WB–diamond(110) interface by ML-DFT-r2SCAN => γ_int 4.46 J/m²
CaLa3Ni3Pt9 in Pm, #6, La–Pt antisite pair, charge: 0 by ML-DFT-r2SCAN => antisite pair formation energy (nearby sites) 3.25 eV
Fe(110) on Si-ended Mo3Si(110) (A15 structure) by ML-r²SCAN+rVV10 (remark: this method failed a lab check) => work of separation 4.09 J/m²
(BaO)0.718(Nb2O5)0.282 glass by ML-r²SCAN+rVV10 (remark: a learned potential made the glass) => energy of formation -3.12 eV/atom